## Ga4Mg3La6Ba2 (space group P4/mmm)
ML-r²SCAN results
Young's modulus of elasticity: 43 GPa

## Ru3PdBa4 (space group Pmm2)
ML-r²SCAN results
dielectric loss factor ε″ at 633 nm wavelength: 16

## NpPBr2 (space group P3m1)
ML-r²SCAN results
r2SCAN band gap before spin-orbit correction: 1.1 eV

## U3Rh2Y (space group Cmcm)
ML-r²SCAN results
highest plasma frequency ω_p in any direction: 2.1 eV